Estimates for ideal, clean interfaces

| compound | theory | remark | work of separation [J/m²] |
|---|---|---|---|
| cubic ZrRh3(111)/tetragonal YSi2(001) junction | surrogate r2SCAN+rVV10 | - | 3.92 |
| Pb(001)–CaMoO4(001) interface | surrogate r2SCAN+rVV10 | this method failed a lab check: a work of adhesion's change between two substrates | 0.35 |
| cubic La(100)/cubic ScAl3(100) junction | surrogate r2SCAN+rVV10 | - | 2.41 |
| β′-TaRu(111)/trigonal Te(10-10) junction | surrogate r2SCAN+rVV10 | this method failed a lab check: work of separation | 2.91 |
| rutile RuO2(110)/cubic LaP(100) junction | surrogate r2SCAN+rVV10 | this method failed a lab check: work of separation | 1.93 |
| cubic Ge(100)/orthorhombic In4Se3(010) junction | surrogate r2SCAN+rVV10 | - | 0.81 |
| cubic Mo3Ge(110)/ferroelectric orthorhombic ZrO2(100) junction | surrogate r2SCAN+rVV10 | this method failed a lab check: work of separation | 2.19 |
| fcc Au(100)/cubic OsSi(100) junction | surrogate r2SCAN+rVV10 | this method failed a lab check: work of separation | 2.88 |
| Fm-3m SnF3(100) on F-43m HfPdSn(100) | surrogate r2SCAN+rVV10 | - | 1.09 |
| D03 LaMg3(100)/hexagonal Ti5Si3(10-10) junction | surrogate r2SCAN+rVV10 | - | 2.31 |
| half-Heusler YPtSb(110)/orthorhombic Sb2Se3(100) junction | surrogate r2SCAN+rVV10 | - | 0.93 |
| monoclinic TiO(001)/cementite-type Cr3C(010) junction | surrogate r2SCAN+rVV10 | - | 3.84 |